Calculated results with some random noise added

{"compound": "Ir", "system": "vacancy-mediated Mo_Ir (V_Ir partner), fcc", "method": "approximate r2SCAN", "kinetic barrier to long-range diffusion (in all three dimensions) [eV]": 2.45}
{"compound": "C-type Y2O3", "system": "Hf at a site normally held by Y and the O interstitial on neighbouring sites", "method": "approximate HSE06", "energy of the +2/+1 transition below the conduction band bottom [eV]": 5.18}
{"compound": "monoclinic HfO2", "space_group": "P21/c", "system": "Ti_Hf substitution next to a Li atom at an interstitial site", "method": "approximate HSE06", "binding energy (positive if they attract) (Ti_Hf(-1) + Li_i(+1) → Ti_Hf–Li_i(0)) [eV]": 0.89}
{"compound": "β-Ga2O3", "space_group": "C2/m", "system": "complex of C at a site normally held by O and Li occupying one Ga site at nearest-neighbour separation", "method": "approximate HSE06", "remark": "C_O–Li_Ga(+4) has rearranged away from the named sites", "pair binding energy for a Fermi level at mid-gap [eV]": 6.1}
{"compound": "GaAs", "space_group": "F-43m", "system": "interstitial Pd diffusion, zinc-blende, charge 0", "method": "approximate HSE06", "activation energy for migration (in all three dimensions) [eV]": 0.03}
{"compound": "anatase TiO2", "space_group": "I41/amd", "system": "single Ti vacancy immediately neighbouring Nb at a site normally held by Ti", "method": "approximate HSE06", "remark": "the host may rearrange around Nb_Ti–v_Ti(0); the host may rearrange around v_Ti(0)", "E_B (neutral) [eV]": 2.06}
{"compound": "silicon", "system": "Sn atom occupying a Si site beside Au in place of one Si atom", "method": "approximate HSE06", "binding energy for all-neutral constituents [eV]": 0.66}
{"compound": "4H-SiC", "system": "complex of a Ga_Si substitution and O replacing a C atom", "method": "approximate HSE06", "equilibrium binding energy at the valence band's top [eV]": 1.53}
{"compound": "orthorhombic YF3", "system": "interstitial Br with charge -1", "method": "approximate HSE06", "energy barrier for diffusion (excluding formation) (within the (1 0 0) plane) [eV]": 1.43}
{"compound": "α-quartz SiO2", "system": "C on Si's site next to Mg on Si's site", "method": "approximate HSE06", "remark": "C_Si–Mg_Si can rearrange into a lower defect", "ε(-1/-2) − E_V [eV]": 3.16}
{"compound": "zinc-blende SiGe", "system": "nearest-neighbour pair of substitutional Ga on the Si site and one C atom in place of a host Si atom, an ordered alloy", "method": "approximate HSE06", "remark": "C_Si–Ga_Si(-1) can rearrange into a lower defect; C_Si(0) can rearrange into a lower defect", "binding energy with pair and constituents neutral [eV]": 0.42}
{"compound": "zinc-blende InP", "space_group": "F-43m", "system": "substitutional tin on the indium sublattice paired with a phosphorus vacancy", "method": "approximate HSE06", "complex binding energy with E_F at the conduction band's bottom [eV]": 1.41}
{"compound": "wurtzite GaN", "system": "single Si atom replacing Ga immediately neighbouring one Si atom in place of a host Ga atom", "method": "approximate HSE06", "fixed-charge binding energy (q = +2) [eV]": -0.73}
{"compound": "cubic diamond (C)", "system": "Si on the C site next to an extra, interstitial H atom", "method": "approximate HSE06", "fixed-charge binding energy (q = +1) [eV]": 0.36}
{"compound": "β-Si3N4", "system": "P_i [-1]", "method": "approximate HSE06", "diffusion barrier (along [0 0 1]) [eV]": 0.99}
{"compound": "hexagonal La2O3", "system": "Al replacing a La atom paired with Hf replacing a La atom", "method": "approximate HSE06", "remark": "the host may rearrange around Al_La–Hf_La(+2)", "fixed-charge binding energy (q = +2) [eV]": -0.36}
{"compound": "HfZrO4", "space_group": "Pc", "system": "Be interstitial with charge +2, ordered ferroelectric", "method": "approximate r2SCAN", "activation energy for migration (along [1 0 0]) [eV]": 0.59}
{"compound": "orthorhombic Si2N2O", "system": "Al on Si's site next to P on Si's site", "method": "approximate HSE06", "energy released by the reaction Al_Si(-1) + P_Si(-1) → Al_Si–P_Si(-2) [eV]": -0.26}
{"compound": "wurtzite AlN", "space_group": "P63mc", "system": "Ca on Al's site next to Y on Al's site", "method": "approximate HSE06", "neutral binding energy [eV]": -0.23}
{"compound": "2H-WSe2", "system": "Re on W's site next to interstitial H", "method": "approximate HSE06", "transition level above valence band (+1/0) [eV]": 0.32}
{"compound": "zinc-blende ZnTe", "system": "Te monovacancy and P occupying one Te site on neighbouring sites", "method": "approximate HSE06", "remark": "the host may rearrange around P_Te–v_Te(-1); P_Te–v_Te can rearrange into a lower defect; v_Te can rearrange into a lower defect", "energy gain upon P_Te(-1) + v_Te(0) → P_Te–v_Te(-1) [eV]": 0.18}
{"compound": "platinum", "system": "vacancy-mediated vanadium diffusion on the Pt sublattice", "method": "approximate r2SCAN", "remark": "In r2SCAN the guest polarises the host, so that the supercell has 14 Bohr magnetons at the lowest form, and 4 at the saddle", "energy barrier for three-dimensional migration [eV]": 1.61}
{"compound": "rutile GeO2", "system": "Si substituting for Ge and the Ge monovacancy side by side", "method": "approximate HSE06", "remark": "the host may rearrange around Si_Ge–v_Ge(0); Si_Ge–v_Ge can rearrange into a lower defect", "transition level above valence band (0/-2) [eV]": 1.68}
{"compound": "monoclinic ZrO2", "system": "one Si atom in place of a host Zr atom paired with one Al atom in place of a host Zr atom at nearest-neighbour distance", "method": "approximate HSE06", "transition level for 0/-1 relative to the VBM [eV]": 0.86}